Machine-learning estimates, not calculations

* tetragonal CoSn2(100) grown on monoclinic GaTe(20-1): ML-estimated r2SCAN+rVV10 (remark: this method failed a lab check: work of separation) work of separation 0.4 J/m²